Approximate values from a learned model (not first-principles results).

## ZnTiO3(0001) with a Cu3Au(111) overlayer
ML-r²SCAN+rVV10 with HSE06 band edges results
n-SBH: 2.17 eV

## LiTaO3(10−10) with a V(110) overlayer
ML-r²SCAN+rVV10 with HSE06 band edges results
n-SBH: 0.76 eV

## TiN(001) on Al2SiO5(101) (andalusite structure)
ML-r²SCAN+rVV10 with HSE06 band edges results
n-SBH: 1.80 eV

## LaPO4(010) with a W(110) overlayer
ML-r²SCAN+rVV10 with HSE06 band edges results
n-SBH: 3.20 eV